crystal; symmetry; system; method; remark; trap depth Ec − Et (0/1+) [eV]
Rb2NiPd2S4; Fmmm; Rb antisite on the Ni site; ML-DFT-HSE06; further charges may be stable; 1.50
Ag2Al2SeS3; C2; Ti at the Al position; ML-r2SCAN with HSE06 band edges; further charges may be stable; 1.48
Pt2SnSe6; C2/m; Sb at the Sn position; ML-r2SCAN+rVV10 with HSE06 band edges; further charges may be stable; 0.24
MgSnN2; I-42d; Sn antisite on the Mg site; ML-r2SCAN+rVV10 with HSE06 band edges; further charges may be stable; 0.02
RbKS; Pnma; Pr on S's site; ML-DFT-HSE06; "further charges may be stable; 4f levels left out"; 1.09
BiAl2Se4; P4/nnc; F at the Se position; ML-r2SCAN+rVV10 with HSE06 band edges; further charges may be stable; 0.97
NaTcO4; Cmcm; Cl on O's site; ML-r2SCAN with HSE06 band edges; further charges may be stable; 1.98
CdMgSe2; R3m; In on Cd's site; ML-DFT-HSE06; further charges may be stable; 0.03